Surrogate-model predictions for real and hypothetical materials (not simulated directly).

Q: What does ML-r2SCAN+rVV10 give for a Sn(100) coating on ruthenium diboride-structured RuB2(110) (remark: this method failed a lab check)?
A: The reversible work per unit area to separate the interface into two free surfaces is 1.85 J m-2.

Q: What does ML-r2SCAN+rVV10 give for Pt(111) on MgB-ended MgB2(10−14) (aluminium diboride structure) (remark: this method failed a lab check)?
A: The reversible work per unit area to separate the interface into two free surfaces is 3.88 J m-2.

Q: What does ML-r2SCAN+rVV10 give for an Au(111) coating on rock salt-structured KBr(110) (remark: this method failed a lab check)?
A: The reversible work per unit area to separate the interface into two free surfaces is 0.44 J m-2.

Q: What does ML-r2SCAN+rVV10 give for a Cu3Au(111) coating on Ta-terminated CuAl2-structured Ta2B(001) (remark: this method failed a lab check)?
A: The reversible work per unit area to separate the interface into two free surfaces is 4.07 J m-2.

Task: estimate the ML-r2SCAN+rVV10 result for a Tl(0001) coating on B-type pentoxide-structured Ta2O5(110) (remark: this method failed a lab check).
Answer: reversible work per unit area to separate the interface into two free surfaces 0.62 J m-2

Q: What does ML-r2SCAN+rVV10 give for a La(001) coating on Al-terminated 211 MAX-structured Nb2AlC(0001) (remark: this method failed a lab check)?
A: The reversible work per unit area to separate the interface into two free surfaces is 2.41 J m-2.

Q: What does ML-r2SCAN+rVV10 give for an Os(0001) coating on Al-terminated 211 MAX-structured Ti2AlC(0001) (remark: this method failed a lab check)?
A: The reversible work per unit area to separate the interface into two free surfaces is 4.66 J m-2.

Q: What does ML-r2SCAN+rVV10 give for a Cu(001) coating on orthorhombic perovskite-structured CaZrO3(001) (remark: this method failed a lab check)?
A: The reversible work per unit area to separate the interface into two free surfaces is 1.19 J m-2.

Task: estimate the ML-r2SCAN+rVV10 result for Cr(110) on BaO-ended BaZrO3(001) (cubic perovskite structure) (remark: this method failed a lab check).
Answer: reversible work per unit area to separate the interface into two free surfaces 0.98 J m-2

Task: estimate the ML-r2SCAN+rVV10 result for a K(110) coating on anti-CdI2-structured Ta2C(01−11) (remark: this method failed a lab check).
Answer: reversible work per unit area to separate the interface into two free surfaces 0.92 J m-2

Q: What does ML-r2SCAN+rVV10 give for Ga(010) on Nb2O5(110) (B-type pentoxide structure) (remark: this method failed a lab check)?
A: The reversible work per unit area to separate the interface into two free surfaces is 0.80 J m-2.

Task: estimate the ML-r2SCAN+rVV10 result for a Zn(0001) coating on cubic perovskite-structured KTaO3(110) (remark: this method failed a lab check).
Answer: reversible work per unit area to separate the interface into two free surfaces 0.53 J m-2

Q: What does ML-r2SCAN+rVV10 give for a Rh(111) coating on B-terminated aluminium diboride-structured HfB2(0001) (remark: this method failed a lab check)?
A: The reversible work per unit area to separate the interface into two free surfaces is 5.24 J m-2.

Task: estimate the ML-r2SCAN+rVV10 result for a Cu(111) coating on rock salt-structured NbC(001) (remark: this method failed a lab check).
Answer: reversible work per unit area to separate the interface into two free surfaces 2.38 J m-2

Task: estimate the ML-r2SCAN+rVV10 result for a Pb(111) coating on TiO2(100) (rutile type) (remark: this method failed a lab check).
Answer: reversible work per unit area to separate the interface into two free surfaces 0.42 J m-2

Q: What does ML-r2SCAN+rVV10 give for Ba(110) on B-ended YB2(0001) (aluminium diboride structure) (remark: this method failed a lab check)?
A: The reversible work per unit area to separate the interface into two free surfaces is 3.18 J m-2.